Rough figures, taken from calculations and perturbed at random

approximate HSE gives Zr incorporated on the Hf sublattice adjacent to C incorporated on the O sublattice in monoclinic hafnium dioxide (P2₁/c, monoclinic) a (+1/−2) thermodynamic transition level above the valence band edge of 2.9 eV.
approximate HSE gives Ti incorporated on the Ga sublattice adjacent to Be incorporated on the Ga sublattice in monoclinic gallia a binding energy (positive if bound) for EF = Ev + Eg/2 of 1.01 eV.